Formula  Symmetry  Theory  Bare plasma frequency ω_pl [eV]
cubic YAu2Al  Fm-3m, #225  ML-DFT-r2SCAN  6.30
cubic Ga2Ge3PdW12  Pm-3, #200  ML-DFT-r2SCAN  3.33
tetragonal Zr2Pd4ZnSn3  P-4m2, #115  ML-DFT-r2SCAN  3.74
orthorhombic Y2Mg3Ag9  C222, #21  ML-DFT-r2SCAN  4.46
cubic Sc2Co4AgOs2  F-43m, #216  ML-DFT-r2SCAN  2.81
trigonal Np2AmO6  P-3m1, #164  ML-DFT-r2SCAN  1.15
Hf6Cu2AgSbW2  P4/nmm  ML-DFT-r2SCAN  3.44
orthorhombic NaLa8Ti2Sn3Te6  Imma, #74  ML-r2SCAN+rVV10  1.35